ML estimates for real and hypothetical materials (not calculations):

[ML-DFT-HSE06] Rb2BeSe2 [Ibam]: predicted band gap = 3.6 eV
[ML-DFT-r2SCAN] Ag2Ca3Er4 [#10], (20-3)-oriented surface: surface energy = 0.8 J/m2
[ML-DFT-r2SCAN] GaPt4Rh2Si3Tb [#139]: plasma frequency = 4.0 eV
[ML-r2SCAN+rVV10] ClGeLaZn [#156], (20-21)-oriented surface: surface energy = 0.7 J/m2
[ML-r2SCAN+rVV10] P4/mmm MnPt(110) on Im-3m W(100) (remark: this method failed a lab check): work of separation = 4.5 J/m²
[ML-DFT-r2SCAN] NiPt2Sb2Sn [#194]: shear modulus = 45 GPa
[ML-r2SCAN, quasi-harmonic to first order] Ti6CoPd5 [P1]: mean linear thermal expansion at 300 K by r2SCAN = 10 10⁻⁶/K
[ML-DFT-HSE06] CrF6MgNa [#163]: electronic permittivity = 2.0
[ML-r2SCAN+rVV10] Bi3O15Ru2Zr4 [#25], (112)-oriented surface: work function = 4.4 eV
[ML-r2SCAN+rVV10] AgHfNaS3 [#82]: hole mass = 1.2 m_e
[an ML model of the study of a defect (r2SCAN, against HSE06's band edges, with one trapped carrier's self-interaction removed)] Li4Nb3O12Ta [#146], substitutional cobalt impurity at the niobium site (CoNb) (remark: further charges may be stable): defect's formation energy in mid-gap, under the growth that favours it = 1.1 eV
[ML-r2SCAN+rVV10 with HSE06 band edges] LaPSe14Sr2Th4 [#14], strontium antisite on the thorium site (SrTh) (remark: further charges may be stable): transition level above valence band (+1/0) = 0.2 eV